Machine-learning estimates, not calculations

ML-predicted r²SCAN+rVV10 run on P63/mmc Tm(0001) on F-43m SiC(100) (remark: this method failed a lab check: work of separation) finished: work of separation W_sep = 5.15 J/m²
ML-predicted r²SCAN+rVV10 run on Pm-3m YMg(100) on P4/nmm NdOBr(001) (remark: this method failed a lab check: work of separation) finished: work of separation W_sep = 0.64 J/m²
ML-predicted r²SCAN+rVV10 run on hexagonal Ti3Al(10-10) grown on cubic Pt(100) finished: work of separation W_sep = 6.34 J/m²
ML-predicted r²SCAN+rVV10 run on Im-3m Na(110) on I4/mcm Ir3Si(101) finished: work of separation W_sep = 1.81 J/m²
ML-predicted r²SCAN+rVV10 run on hexagonal Hf(10-10) grown on monoclinic BiVO4(11-1) (remark: this method failed a lab check: work of separation) finished: work of separation W_sep = 3.28 J/m²
ML-predicted r²SCAN+rVV10 run on Immm V3B4(110) on Pnnm Ti2Se(010) finished: work of separation W_sep = 3.46 J/m²
ML-predicted r²SCAN+rVV10 run on orthorhombic Pd2B(010) grown on hexagonal BaAg5(10-10) finished: work of separation W_sep = 2.1 J/m²
ML-predicted r²SCAN+rVV10 run on tetragonal LaOF(101) grown on hexagonal PbI2(0001) finished: work of separation W_sep = 0.23 J/m²
ML-predicted r²SCAN+rVV10 run on cubic CuAu3(110) grown on hexagonal V2AlC(0001) finished: work of separation W_sep = 3.87 J/m²
ML-predicted r²SCAN+rVV10 run on monoclinic Ni5Ge3(100) grown on cubic C(111) (remark: this method failed a lab check: work of separation) finished: work of separation W_sep = 4.65 J/m²
ML-predicted r²SCAN+rVV10 run on orthorhombic Hf3AlN(021) grown on cubic Ta(110) finished: work of separation W_sep = 4.42 J/m²
ML-predicted r²SCAN+rVV10 run on tetragonal Hf5Te4(100) grown on monoclinic Gd3BiO3(20-1) (remark: this method failed a lab check: work of separation) finished: work of separation W_sep = 1.58 J/m²
ML-predicted r²SCAN+rVV10 run on cubic LuS(100) grown on trigonal CaMg2As2(0001) (remark: this method failed a lab check: work of separation) finished: work of separation W_sep = 0.91 J/m²
ML-predicted r²SCAN+rVV10 run on tetragonal WSi2(001) grown on cubic YNi2(111) finished: work of separation W_sep = 3.57 J/m²
ML-predicted r²SCAN+rVV10 run on cubic Nb3Sn(100) grown on hexagonal Tb(10-10) finished: work of separation W_sep = 2.91 J/m²
ML-predicted r²SCAN+rVV10 run on Fd-3m C(100) on I41/a HfGeO4(001) finished: work of separation W_sep = 2.95 J/m²
ML-predicted r²SCAN+rVV10 run on orthorhombic TiGe2(111) grown on cubic NaCl(100) (remark: this method failed a lab check: work of separation) finished: work of separation W_sep = 0.27 J/m²
ML-predicted r²SCAN+rVV10 run on Be(0001) on O-ended PtCoO2(0001) (delafossite structure) (remark: this method has passed no lab check, and failed one on pairs that react) finished: work of separation W_sep = 3.94 J/m²
ML-predicted r²SCAN+rVV10 run on cubic RuTe2(110) grown on cubic CeO2(110) finished: work of separation W_sep = 0.84 J/m²
ML-predicted r²SCAN+rVV10 run on cubic Cr(100) grown on tetragonal Ta2Se(001) finished: work of separation W_sep = 1.22 J/m²
ML-predicted r²SCAN+rVV10 run on orthorhombic PtSi(100) grown on tetragonal Ti2N(110) finished: work of separation W_sep = 4.63 J/m²
ML-predicted r²SCAN+rVV10 run on hexagonal V2AlC(10-10) grown on trigonal Te(10-10) (remark: this method failed a lab check: work of separation) finished: work of separation W_sep = 1.42 J/m²
ML-predicted r²SCAN+rVV10 run on cubic NbO(110) grown on orthorhombic ZrGe2(021) finished: work of separation W_sep = 2.42 J/m²
ML-predicted r²SCAN+rVV10 run on rhombohedral MoB2(10-11) grown on orthorhombic Ni2Ge(100) finished: work of separation W_sep = 3.89 J/m²